formula & functional & remark & work of separation (WoS) [J m-2] \\
\hline
cubic ruthenium aluminide (110) on an orthorhombic Rb₂P₃(111) substrate & ML-r2SCAN+rVV10 & this method failed a lab check & 1.51 \\
P63/mmc Mo2GaC(0001) on P42/mnm GeO2(100) & ML-r2SCAN+rVV10 & this method failed a lab check & 2.97 \\
Fm-3m Al(111) on R-3 MgTiO3(0001) & ML-r2SCAN+rVV10 & this method failed a lab check & 0.79 \\
cubic ceria(110) on a tetragonal zirconia(100) substrate & ML-r2SCAN+rVV10 & this method failed a lab check & 2.81 \\
C2/c Ta6S(10-1) on Ia-3 Gd2O3(110) & ML-r2SCAN+rVV10 & this method failed a lab check & 2.15 \\
orthorhombic ruthenium diboride (001) on a tetragonal tantalum arsenide (001) substrate & ML-r2SCAN+rVV10 & this method failed a lab check & 4.97 \\
P-3m1 Cs2SnC2(10-10) on Fm-3m CaF2(111) & ML-r2SCAN+rVV10 & this method failed a lab check & 0.16 \\
hexagonal tantalum disulfide (0001) on a rhombohedral Ba₃Nb₂O₈(011̄5) substrate, fit 4 & ML-r2SCAN+rVV10 & this method failed a lab check & 0.46 \\
orthorhombic calcium bromide (100) on a chalcopyrite copper aluminum ditelluride (110) substrate & ML-r2SCAN+rVV10 & this method failed a lab check & 0.41 \\
cubic potassium chloride (100) on a cubic calcium oxide (100) substrate & ML-r2SCAN+rVV10 & this method failed a lab check & 0.29 \\
δ-Ni₂Si(001) on an orthorhombic germanium monosulfide (100) substrate & ML-r2SCAN+rVV10 & this method failed a lab check & 1.47 \\
tetragonal tungsten disilicide (001) on an α-V₃S(110) substrate & ML-r2SCAN+rVV10 & this method failed a lab check & 3.69 \\